Values estimated by a neural network for possibly hypothetical materials (not first-principles results)

* GaLaSe₂ (P2₁/m): ML-r²SCAN with spin–orbit coupling r²SCAN energy gap with spin-orbit interaction 1.06 eV
* BaBrO₂Sb (Cmcm): ML-r²SCAN with spin–orbit coupling r²SCAN energy gap with spin-orbit interaction 3.25 eV
* Ba4Li4YInSe9 (P-3m1): ML-r²SCAN with spin–orbit coupling r²SCAN energy gap with spin-orbit interaction 1.34 eV
* Cl₅Cs₂FGe (I4mm): ML-r²SCAN with spin–orbit coupling r²SCAN energy gap with spin-orbit interaction 2.80 eV